Estimates from a network trained on simulations for real and hypothetical materials

Calculations on Se3 Sr2 Zn1 [No. 62] with ML-r2SCAN+rVV10 yield a vt of 2.3 km/s.
Calculations on Na2S·5H2O [No. 63] with ML-r2SCAN+rVV10 yield a vt of 2.8 km/s.